Machine-learning estimates, not calculations

Calculations on a La-on-Hf substitution next to interstitial O in monoclinic hafnium(IV) oxide with estimated DFT-HSE06 yield a binding energy Eb (> 0 is attractive) for neutral defects of 1.09 eV.